Surrogate-model predictions

crystal & method & remark & work of separation [J/m²] \\
\hline
V(100)/Fe(110) & ML-r2SCAN+rVV10 & - & 4.77 \\
CoGa(110)/MoSe2(0001) & ML-r2SCAN+rVV10 & this method failed a lab check: work of separation & 0.79 \\
CuS2(110)/MnGa(001) & ML-r2SCAN+rVV10 & - & 3.52 \\
Ba2ZnAs2(010)/BaNiF6(11-20) & ML-r2SCAN+rVV10 & - & 2 \\
PrMg(100)/BaMoO3(110) & ML-r2SCAN+rVV10 & - & 2.43 \\
ZrN(100)/HgI2(001) & ML-r2SCAN+rVV10 & this method failed a lab check: work of separation & 0.89 \\
Fd-3m ZnAl2O4(111) on P3121 GeO2(10-10) & ML-r2SCAN+rVV10 & - & 2.39 \\
F-43m ZnTe(100) on I-4 ZnAl2Te4(100) & ML-r2SCAN+rVV10 & - & 1.07 \\
Al(111)/MgWO4(010) (wolframite structure) interface & ML-r2SCAN+rVV10 & this method failed a lab check: a work of adhesion's change between two substrates & 0.64 \\
Ru4Si3(001)/Au2O3(010) & ML-r2SCAN+rVV10 & this method failed a lab check: work of separation & 3.74 \\
Hf3Si2(100)/YCu5(0001) & ML-r2SCAN+rVV10 & - & 3.51 \\
TiO(20-1)/Y5Si3(10-10) & ML-r2SCAN+rVV10 & - & 1.9 \\
Ta4N5(001)/LaPb3(100) & ML-r2SCAN+rVV10 & - & 2.06 \\
Au(100)/La2O2Se(01-11) & ML-r2SCAN+rVV10 & this method failed a lab check: work of separation & 0.94 \\
LuIr2(111)/BeF2(10-10) & ML-r2SCAN+rVV10 & this method failed a lab check: work of separation & 1.61 \\
Os(0001)/MgB2(10−11) (aluminium diboride structure) interface & ML-r2SCAN+rVV10 & this method has passed no lab check, and failed one on pairs that react & 3.83 \\
La(001)/ScPO4(100) (zircon structure) interface & ML-r2SCAN+rVV10 & this method failed a lab check: a work of adhesion's change between two substrates & 0.99 \\
P42/mnm MoO2(001) on Fm-3m Rh(111) & ML-r2SCAN+rVV10 & - & 2.42 \\
I4/mmm Gd2BiO2(001) on Pm-3m LaZn(100) & ML-r2SCAN+rVV10 & - & 2.9 \\
Fd-3m LaRh2(100) on Fm-3m BaTe(100) & ML-r2SCAN+rVV10 & this method failed a lab check: work of separation & 1.18 \\
Pt2Ge(10-11)/NbAs(001) & ML-r2SCAN+rVV10 & - & 3.96 \\
Fm-3m PbS(110) on P4/nmm AgLaOS(102) & ML-r2SCAN+rVV10 & - & 0.75 \\
PdCu3(110)/Pb(100) & ML-r2SCAN+rVV10 & - & 2.36 \\
Nb3Pt(110)/YPt2(110) & ML-r2SCAN+rVV10 & - & 4.67 \\
BaAg5(10-10)/ZrSiO4(110) & ML-r2SCAN+rVV10 & this method failed a lab check: work of separation & 0.86 \\
ZrNi3(10-10)/Na2Te(110) & ML-r2SCAN+rVV10 & this method failed a lab check: work of separation & 1.23 \\
Cu(111)/Nb2AlC(0001) & ML-r2SCAN+rVV10 & - & 4.34 \\
Sn(101)/ThIr5(10-10) & ML-r2SCAN+rVV10 & - & 3.09 \\
C2/m NbTe2(10-1) on Fm-3m LaMg3(100) & ML-r2SCAN+rVV10 & - & 1.4 \\
Ti6Ge5(011)/orthorhombic CsPbBr3(010) & ML-r2SCAN+rVV10 & this method failed a lab check: work of separation & 1.34 \\
RbO(001)/TiS3(001) & ML-r2SCAN+rVV10 & - & 0.39 \\
Fd-3m LaRu2(100) on F-43m ZnTe(100) & ML-r2SCAN+rVV10 & this method failed a lab check: work of separation & 1.85 \\